Sr2Mg4Zn3Cu4Au13 (P-6m2) by ML-r2SCAN meta-GGA => Im ε$_{inter}$ at ħω = 3 eV 6.33
LaLi$_3$Ni$_4$O$_{12}$ (Im$\bar{3}$, #204) by ML-r2SCAN+U => Im ε$_{inter}$ at ħω = 3 eV 5.63